| crystal | symmetry | system | method | thermal-conductivity-weighted median phonon lifetime [ps] |
|---|---|---|---|---|
| MgZrSe2 | #194 | 300 K | ML-r2SCAN | 10.3 |
| TiTe2 | #140 | 300 K | ML-r2SCAN+rVV10 | 15.1 |
| NbInTe8I5 | #63 | 300 K | ML-r2SCAN+rVV10 | 10.7 |
| SnP2Se3S3 | #11 | 300 K | ML-r2SCAN+rVV10 | 21.5 |
| Ba5Bi2Te2Se3S3 | #164 | 300 K | ML-r2SCAN+rVV10 | 11.4 |
| Be2TeSe | #115 | 300 K | ML-r2SCAN+rVV10 | 54 |
| MnCl2 | #166 | 300 K | ML-r2SCAN+U+rVV10 | 5.8 |
| CaErScS4 | #62 | 300 K | ML-r2SCAN | 12.3 |
| Sb2O2Se | #166 | 300 K | ML-r2SCAN+rVV10 | 3.15 |
| Cu6TaNbS8 | #115 | 300 K | ML-r2SCAN+rVV10 | 29.4 |
| Cs3IO5 | #129 | 300 K | ML-r2SCAN | 3.56 |
| ZnBi4O7 | Cmcm | at 300 K | ML-r2SCAN | 4.7 |